Estimated by a model fitted to DFT

formula	space group	case	theory	remark	result
3C-GaP	-	Zn substituting for Ga in the first coordination shell of the Cl_i defect	estimated HSE06	shallow levels aren't counted	-1/-2 charge-state transition energy above the VBM 1.61 eV
zinc-blende CdTe	F-43m	Ti on the Cd sublattice in the first coordination shell of I occupying one Te site	ML-HSE06	-	complex binding energy with E_F at the conduction band's bottom 0.33 eV
hexagonal La2O3	-	Ca on La's site next to Ti on La's site	ML-estimated HSE06	shallow levels aren't counted	transition level for +1/0 relative to the VBM 0.67 eV
β-Ga2O3	-	Cl substituting for O next to Si replacing an O atom	ML-predicted HSE06	-	binding energy with the Fermi level at the conduction band's bottom 1.06 eV
wurtzite AlN	-	nearest-neighbour pair of a single Zn atom replacing Al and substitutional Si on the Al site	ML-estimated HSE06	-	pair binding energy for a Fermi level at the conduction band's bottom 0.53 eV
α-Al2O3	R-3c	C occupying one O site immediately neighbouring a single In atom replacing Al	ML-HSE06	-	charge-neutral pair binding energy 0.4 eV
monoclinic HfO2	-	nearest-neighbour configuration of the Ta-on-Hf substitution and a single Mn interstitial	ML-predicted HSE06	-	binding energy (positive if they attract) (Ta_Hf(-1) + Mn_i(-1) → Ta_Hf–Mn_i(-2)) 0.33 eV
zinc-blende ZnS	-	Re on the Zn sublattice immediately neighbouring Zr occupying one Zn site	estimated HSE06	-	binding energy (attraction positive) for Re_Zn(0) + Zr_Zn(0) → Re_Zn–Zr_Zn(0) 0.59 eV
bulk hexagonal BN	-	N replacing a B atom next to a F_i interstitial	ML-predicted HSE06	shallow levels aren't counted	E(0/-1) − E_VBM 3.88 eV
cubic diamond (C)	-	complex of a C vacancy and an extra, interstitial F atom	surrogate HSE06	-	binding energy (positive if they attract) (Fermi level at the valence band's top) 5.55 eV
wurtzite ZnO	P63mc	Fe_i interstitial beside a Sn_Zn substitution	ML-HSE06	shallow levels aren't counted	+4/+3 charge-state transition energy above the VBM 0.58 eV
bixbyite In2O3	Ia-3	complex of Cl in place of one O atom and a N atom occupying an O site	estimated HSE06	-	reaction energy gain for Cl_O(+1) + N_O(-1) → Cl_O–N_O(0) 0.59 eV
disilicon dinitride oxide (Si2N2O)	No. 36	defect pair of a C-on-N substitution and a vanadium interstitial defect	surrogate DFT-HSE06	shallow levels aren't counted	(-/0) level's depth below the conduction band minimum 1.16 eV
hexagonal GaN	-	N vacancy paired with an extra, interstitial F atom	ML-predicted HSE06	-	binding energy in the neutral charge state 4.13 eV
α-quartz SiO2	-	1NN complex of Fe substituting for Si with Mg occupying one Si site	surrogate HSE06	shallow levels aren't counted	position of the -1/-2 level above the VBM 3.51 eV
crystalline InGaZnO4, with Ga and Zn ordered in rows	-	Ba at a site normally held by Ga next to Zn at a site normally held by Ga	ML-predicted HSE06	-	binding energy with the Fermi level at the conduction band's bottom -0.33 eV
cuprite Cu2O	-	Al_Cu-Li_Cu complex	ML-predicted HSE06	-	binding energy (positive if they attract) (Al_Cu(0) + Li_Cu(0) → Al_Cu–Li_Cu(0)) 0.03 eV
zinc-blende SiC	-	substitutional Ge on the Si site in the first coordination shell of a single B atom replacing C	ML-estimated HSE06	-	charge-neutral pair binding energy 0.2 eV
garnet Y3Al5O12	-	As on the O site paired with a O vacancy in charge state +1	ML-HSE06	-	activation energy for migration 2.2 eV
Sc2O3	-	-5 state of substitutional Li on the Sc sublattice diffusing with a Sc vacancy, bixbyite	ML-r2SCAN	-	hopping barrier for long-range diffusion 1.89 eV
cubic BAs	-	nearest-neighbour pair of substitutional Sr on the B site and a single Cr interstitial	surrogate HSE06	-	binding energy (positive if they attract) (Sr_B(0) + Cr_i(+1) → Sr_B–Cr_i(+1)) 0.75 eV
anatase TiO2	-	Al on the Ti site paired with a Sc atom occupying a Ti site	ML-HSE06	-	energy gain upon Al_Ti(-1) + Sc_Ti(-1) → Al_Ti–Sc_Ti(-2) -0.09 eV
Hf0.5Zr0.5O2 in hafnia's polar orthorhombic form, with Hf and Zr in alternate (001) planes	-	Ga at a site normally held by Hf next to the La_Hf substitutional defect	estimated HSE06	-	stabilization energy of the pair in Ga_Hf(0) + La_Hf(0) → Ga_Hf–La_Hf(0) 1.11 eV
tetragonal SrTiO3	-	nearest-neighbor pair of an In_Sr substitution and Ga substituting for Sr	ML-HSE06	-	binding energy (attraction positive) for Ga_Sr(+1) + In_Sr(+1) → Ga_Sr–In_Sr(+2) 0.06 eV
SiGe, ordered as zinc blende (the real alloy is random)	-	N_i defect adjacent to one Ca atom in place of a host Ge atom	ML-predicted HSE06	shallow levels aren't counted	0/-1 charge-state transition energy above the VBM 0.46 eV
Ge-I	-	complex of a Be_Ge substitution and Sn at a Ge site	ML-estimated HSE06	-	stabilization energy of the pair in Be_Ge(-2) + Sn_Ge(0) → Be_Ge–Sn_Ge(-2) 0.01 eV
fluorite CaF2	-	Cu on Ca's site next to a vacancy of Ca	ML-HSE06	shallow levels aren't counted	-1/-2 thermodynamic level (from VBM) 2.43 eV
β-Si3N4	-	Ga_Si-Ge_Si complex	surrogate HSE06	shallow levels aren't counted	0/-1 charge-state transition energy above the VBM 0.56 eV
cubic GaAs	-	K_i-N_i complex	ML-estimated HSE06	-	Fermi-level-dependent binding energy at mid-gap 0.76 eV
monoclinic ZrO2	-	complex of Ge substituting for Zr and W replacing a Zr atom	surrogate HSE06	shallow levels aren't counted	thermodynamic charge transition level (+2/+1) from the valence band 3.14 eV
cubic ZnSe	-	La on Zn's site next to interstitial Co	surrogate HSE06	-	charge-neutral pair binding energy 0.24 eV
rock-salt MgO	-	F_O-Fe_Mg complex	surrogate HSE06	shallow levels aren't counted	charge transition level (+2/+1) below the conduction band minimum 3.82 eV